| Formula | Theory | Remark | Formation energy [eV/atom] |
|---|---|---|---|
| amorphous 73.2SiO₂·9.3Y₂O₃·17.5SrO | ML-DFT-r2SCAN | a learned potential made the glass | -3.15 |
| amorphous Ti54As36La10 oxide | ML-DFT-r2SCAN | a learned potential made the glass | -2.61 |
| a-(SiO₂)₀.₉₃(Y₂O₃)₀.₀₇ | ML-DFT-r2SCAN | a learned potential made the glass | -3.01 |
| a-Ta₀.₅₄Al₀.₃Sr₀.₁₆O₁.₇₈₉N₀.₁₁₄ | ML-DFT-r2SCAN | a learned potential made the glass | -2.96 |
| a-Al₀.₅₇Si₀.₃₈Ti₀.₀₅O₁.₀₀₅N₀.₄₇₃ | ML-DFT-r2SCAN | a learned potential made the glass | -2.38 |
| a-(SiO₂)₀.₉₁₃(Al₂O₃)₀.₀₈₇ | ML-DFT-r2SCAN | a learned potential made the glass | -2.93 |
| a-Ge₄₂Si₁₂Se₄₆ | ML-r2SCAN+D3 | a learned potential made the glass | -0.12 |
| amorphous 59.4MgO·36.5SiO₂·4.2Ta₂O₅ | ML-DFT-r2SCAN | a learned potential made the glass | -2.93 |
| a-Ga₂₁Si₇As₃₁Se₂₅S₁₆ | ML-r2SCAN+D3 | a learned potential made the glass | -0.32 |
| a-Ge₀.₄₈Al₀.₃Sc₀.₁₄Ti₀.₀₈O₁.₆₂₄N₀.₁₀₄ | ML-DFT-r2SCAN | a learned potential made the glass | -2.56 |
| amorphous 76.5SiO₂·21Al₂O₃·2.5La₂O₃ | ML-DFT-r2SCAN | a learned potential made the glass | -3.01 |
| a-Si₀.₄₉Al₀.₃₁Sr₀.₂O₁.₂₃₈N₀.₂₇₂ | ML-DFT-r2SCAN | a learned potential made the glass | -2.72 |